Estimates for ideal, clean interfaces

cubic YNiBi(110) grown on chalcopyrite ZnSnSb2(110) by ML-predicted r²SCAN+rVV10 -> work of separation W_sep 1.8 J/m2
orthorhombic KNbO3(100) grown on hexagonal InGaO3(0001) by ML-predicted r²SCAN+rVV10 -> work of separation W_sep 1.6 J/m2
β-Ta2N(0001) grown on B2 TiRe(111) by ML-predicted r²SCAN+rVV10 -> work of separation W_sep 5.6 J/m2
cubic Ir(111) grown on anti-Ruddlesden–Popper Ca4Bi2O(001) by ML-predicted r²SCAN+rVV10 (remark: this method failed a lab check: work of separation) -> work of separation W_sep 2 J/m2
rhombohedral LaCuO3(01-12) grown on chalcopyrite CaGeN2(100) by ML-predicted r²SCAN+rVV10 (remark: this method failed a lab check: work of separation) -> work of separation W_sep 2.9 J/m2
tetragonal TaP(103) grown on α-W(111) by ML-predicted r²SCAN+rVV10 -> work of separation W_sep 3.6 J/m2
cubic YP(100) grown on L10 NbIr(101) by ML-predicted r²SCAN+rVV10 -> work of separation W_sep 2.4 J/m2
cubic Sr3SnO(110) grown on cubic ZrB12(100) by ML-predicted r²SCAN+rVV10 -> work of separation W_sep 1.5 J/m2
B27-TiB(101) grown on bcc Na(110) by ML-predicted r²SCAN+rVV10 -> work of separation W_sep 1.4 J/m2
hexagonal YGa2(11-20) grown on cubic TiC(100) by ML-predicted r²SCAN+rVV10 -> work of separation W_sep 2.1 J/m2
I4/mmm Gd2BiO2(101) on I4/mmm In(101) by ML-predicted r²SCAN+rVV10 -> work of separation W_sep 0.7 J/m2
CsCl-type HoHg(110) grown on tetragonal K2PdCl4(201) by ML-predicted r²SCAN+rVV10 (remark: this method failed a lab check: work of separation) -> work of separation W_sep 1.6 J/m2